# Machine-learning estimates for possibly hypothetical materials

Within ML-HSE06 with spin–orbit coupling, the interface of Al0.75Ga0.25As0.25Sb0.75 with AlGaSb (Al content 25%), pseudomorphic on GaSb(001) (remark: this method failed a lab check) is found to have a ΔEv (Al0.75Ga0.25As0.25Sb0.75 relative to Al0.25Ga0.75Sb) of -0.30 eV.
Within ML-r2SCAN+rVV10, InGeTe3 (R-3, No. 148) is found to have an isotope-pure κph at T = 300 K, averaged over directions (BTE, r2SCAN) of 1.85 W/m-K.